Properties predicted by machine learning

formula & symmetry & case & functional & result \\
\hline
Y3C & R-3m & (0001) facet & ML-r2SCAN & E_ads(H) from r2SCAN -1.26 eV \\
ZnPbSbAs & Cc & (010) facet & ML-RPBE & RPBE adsorption energy of CH3 0.87 eV \\
ScIr & I-43m & (110) facet & ML-r2SCAN & energy of adsorption of CO (r²SCAN meta-GGA) -2.56 eV \\
Sr16Zr3Zn5Cu2Rh2 & Cm & (010) facet & ML-RPBE & RPBE ΔE_ads(*H) -0.64 eV \\
Sr2GaSi & Amm2 & (100) facet & ML-RPBE & RPBE adsorption energy of CO -1.07 eV \\
gallium tantalate & P-42_1m & (101) facet & an ML model of the study of adsorption in HSE06 (starting from r2SCAN's structures) & OH adsorption energy (HSE06) 1.75 eV \\
PrZnSi & P6_3/mmc & (10-14) facet & ML-RPBE & RPBE ΔE_ads(*O) -1.81 eV \\
CaMn3 & Pm-3m & (210) facet & an ML model of the study of adsorption in HSE06 (starting from r2SCAN's structures) & hybrid-DFT (HSE06) adsorption energy for *H -0.66 eV \\
ScTa3C4 & Pm-3m & (111) facet & ML-RPBE & RPBE ΔE_ads(*H) -0.78 eV \\
RhPdV2 & Fm-3m & (110) facet & ML-r2SCAN & E_ads(H) from r2SCAN -0.80 eV \\
DyNiIn2 & Cmcm & (010) facet & ML-r2SCAN & E_ads(N) from r2SCAN -1.03 eV \\
Pt2Te & P6_3/mmc & (11-22) facet & ML-RPBE & RPBE adsorption energy of OH 0.98 eV \\
FePd3Ge2 & P-62m & (11-20) facet & ML-RPBE & RPBE ΔE_ads(*H) -0.29 eV \\
Lu2Ir3Si5 & Ibam & (110) surface & ML-r2SCAN & E_ads(O) from r2SCAN -1.66 eV \\
Y4ZrTiN5 & P4/mmm & (110) surface & an ML model of the study of adsorption in HSE06 (starting from r2SCAN+rVV10's structures) & CO adsorption energy (HSE06) -2.19 eV \\
SrCa16Ga4Sn4Au9 & Cmm2 & (100) surface & ML-r2SCAN & E_ads(F) from r2SCAN -2.76 eV \\
Rh6Pt3Sn & R-3m & (0001) facet & ML-RPBE & RPBE ΔE_ads(*O) 1.82 eV \\
Na3VO3S & R3c & (10-10) facet & ML-RPBE & RPBE ΔE_ads(*H) 0.26 eV \\
TiCoB4 & P6/mmm & (10-12) facet & ML-RPBE & RPBE adsorption energy of CO -1.36 eV \\
MnFe4Co6Si & C2/m & (31-1) surface & an ML model of the study of adsorption in HSE06 (starting from r2SCAN's structures) & hybrid-DFT (HSE06) adsorption energy for *S -2.38 eV \\
MgBe3C2 & P6_3mc & (0001) facet & ML-RPBE & RPBE ΔE_ads(*C) 3.47 eV \\
TiP2Nb2Ni14S & I4mm & (001) facet & an ML model of the study of adsorption in HSE06 (starting from r2SCAN+rVV10's structures) & hybrid-DFT (HSE06) adsorption energy for *H -0.50 eV \\
ZnMn5S8 & F-43m & (211) facet & ML-r2SCAN & E_ads(S) from r2SCAN 0.03 eV \\
WRe2Os2C & P-6m2 & (10-10) surface & ML-r2SCAN & E_ads(C) from r2SCAN 0.80 eV \\
Mn4NGe3 & R3 & (11-20) facet & an ML model of the study of adsorption in HSE06 (starting from r2SCAN's structures) & CO adsorption energy (HSE06) -1.26 eV \\
Ag7Mo12S16 & P1 & (001) facet & ML-RPBE & RPBE ΔE_ads(*C) 3.56 eV \\
iridium & Fm-3m & (111) facet & ML-BEEF-vdW, on RPBE's structures & energy of adsorption Ead of hydrogen at the BEEF-vdW level -0.31 eV \\
CuAg2Al6 & Immm & (010) surface & an ML model of the study of adsorption in HSE06 (starting from r2SCAN's structures) & OH adsorption energy (HSE06) -1.38 eV \\
HfTi2NbIr3O13 & P42_12 & (100) facet & an ML model of the study of adsorption in HSE06+D4 (starting from r2SCAN's structures) & HSE06+D4 adsorption energy of nitrogen 0.36 eV \\
Sr2Ni10IrAu17 & Amm2 & (010) facet & an ML model of the study of adsorption in HSE06+D4 (starting from r2SCAN's structures) & HSE06+D4 adsorption energy of hydrogen -0.64 eV \\
Ge2Co2Pd3Al7 & Cmm2 & (132) facet & an ML model of the study of adsorption in HSE06 (starting from r2SCAN+rVV10's structures) & hybrid-DFT (HSE06) adsorption energy for *S -1.47 eV \\
cerium & P6_3/mmc & (10-10) facet & ML-RPBE & RPBE ΔE_ads(*N) -2.33 eV \\